Surrogate-model predictions

We ran estimated r²SCAN+rVV10 on a NbGa₃(001)/Cu₂ZnSnS₄(001) stack (remark: this method failed a lab check: work of separation) and found that its work of separation (WoS) is 2.01 J m⁻².
When a Mg(0001)/Cs(110) stack is calculated with estimated r²SCAN+rVV10, the work of separation (WoS) is 0.48 J m⁻².
We ran estimated r²SCAN+rVV10 on a Ba₂TiO₄(101̄)/NdAlO₃(112̄0) stack and found that its work of separation (WoS) is 1.69 J m⁻².
When a MoB(001)/TiRu(100) stack is calculated with estimated r²SCAN+rVV10, the work of separation (WoS) is 5.33 J m⁻².
When F-43m NiMnSb(110) on Fm-3m Pd(110) is calculated with estimated r²SCAN+rVV10, the work of separation (WoS) is 3.59 J m⁻².
When a ZrRh₃(110)/Ni₃S₂(101̄1) stack is calculated with estimated r²SCAN+rVV10, the work of separation (WoS) is 2.88 J m⁻².
When a PdGe(011)/Cu(111) stack is calculated with estimated r²SCAN+rVV10, the work of separation (WoS) is 2.42 J m⁻².
We ran estimated r²SCAN+rVV10 on Pnma ZrGe(110) on P-6m2 MoP(10-11) and found that its work of separation (WoS) is 2.86 J m⁻².
We ran estimated r²SCAN+rVV10 on a Cu₃NbSe₄(110)/KNdTe₂(101̄4) stack and found that its work of separation (WoS) is 0.64 J m⁻².
When a Be(101̄0)/Ga₂AsP(112) [zincblende (110)] stack is calculated with estimated r²SCAN+rVV10 (remark: this method failed a lab check: work of separation), the work of separation (WoS) is 1.48 J m⁻².
When a Sr(0001)/CaI₂(0001) stack is calculated with estimated r²SCAN+rVV10 (remark: this method failed a lab check: work of separation), the work of separation (WoS) is 0.26 J m⁻².
When a Ti₃Al(0001)/TiGe₂(010) stack is calculated with estimated r²SCAN+rVV10, the work of separation (WoS) is 3.4 J m⁻².
We ran estimated r²SCAN+rVV10 on a Co₂MnGe(100)/ZnIn₂Se₄(001) stack (remark: this method failed a lab check: work of separation) and found that its work of separation (WoS) is 2.06 J m⁻².
We ran estimated r²SCAN+rVV10 on a LaInO₃(001)/CuInSe₂(110) stack and found that its work of separation (WoS) is 1.15 J m⁻².
We ran estimated r²SCAN+rVV10 on a CuTe(001)/PtSn₂(111) stack and found that its work of separation (WoS) is 0.46 J m⁻².
When a Ti₂N(210)/bcc W(100) stack is calculated with estimated r²SCAN+rVV10, the work of separation (WoS) is 5.05 J m⁻².
We ran estimated r²SCAN+rVV10 on a Cu₂ZnGeSe₄(001)/BaTe₃(001) stack and found that its work of separation (WoS) is 0.38 J m⁻².
We ran estimated r²SCAN+rVV10 on a TaS₃(102̄)/AgAlS₂(101) stack (remark: this method failed a lab check: work of separation) and found that its work of separation (WoS) is 0.3 J m⁻².
When P63/mmc La(0001) on F-43m AlP(111)A is calculated with estimated r²SCAN+rVV10 (remark: this method failed a lab check: work of separation), the work of separation (WoS) is 2.06 J m⁻².
We ran estimated r²SCAN+rVV10 on a cubic TaN(100)/MgAg(100) stack and found that its work of separation (WoS) is 1.35 J m⁻².
We ran estimated r²SCAN+rVV10 on a PtCoO₂(0001)/ScB₁₂(110) stack and found that its work of separation (WoS) is 5.52 J m⁻².
When Fd-3m HfW2(100) on Cmcm VB(010) is calculated with estimated r²SCAN+rVV10, the work of separation (WoS) is 4.98 J m⁻².
When a Hf₅Te₄(110)/Cd₂GeAs₄(001) stack is calculated with estimated r²SCAN+rVV10 (remark: this method failed a lab check: work of separation), the work of separation (WoS) is 1.05 J m⁻².
When Pm-3m TiTc(111) on P63/mmc AuSn(10-10) is calculated with estimated r²SCAN+rVV10, the work of separation (WoS) is 3.24 J m⁻².